SrPt4B12 in Im-3, #204 / ML-r2SCAN / G-modulus: 74 GPa
MnSi3P5 in P1, #1 / ML-r2SCAN / G-modulus: 89 GPa
LuScSbAs in R3m, #160 / ML-r2SCAN+rVV10 / G-modulus: 49 GPa
SrPd2InRu in P4/nmm, #129 / ML-r2SCAN / G-modulus: 29.7 GPa
W6Al2B in P-62m / ML-r2SCAN / G-modulus: 121 GPa
Ti3ZrC2S2 in P3m1, #156 / ML-r2SCAN / G-modulus: 136 GPa
Sr6Ga2Al4O15 in P2/c, #13 / ML-r2SCAN / G-modulus: 52 GPa
Sc3Mg4Zn in Immm, #71 / ML-r2SCAN / G-modulus: 31.3 GPa
Zr2SrSi2 in C2/m / ML-r2SCAN / G-modulus: 52 GPa
Ba2Ta6Sb4P3Ru3 in P3, #143 / ML-r2SCAN+rVV10 / G-modulus: 47.3 GPa
Pb2SiS4 in P21/c, #14 / ML-r2SCAN / G-modulus: 11.2 GPa
TiBN2 in Amm2, #38 / ML-r2SCAN / G-modulus: 139 GPa